Surrogate-model predictions

When Ba3P14(010)/K2PdCl4(111) is calculated with ML-r²SCAN+rVV10, the ideal work of separation (W_sep) is 0.42 J/m2.
We ran ML-r²SCAN+rVV10 on TiO2(101) (P4_2/mnm)/MgB4(001) and found that its ideal work of separation (W_sep) is 2.34 J/m2.
We ran ML-r²SCAN+rVV10 on ThNi2(10-10)/YOF(0001) (remark: this method failed a lab check: work of separation) and found that its ideal work of separation (W_sep) is 0.69 J/m2.
We ran ML-r²SCAN+rVV10 on Ga(111)/RhF3(10-14) (remark: this method failed a lab check: work of separation) and found that its ideal work of separation (W_sep) is 2.86 J/m2.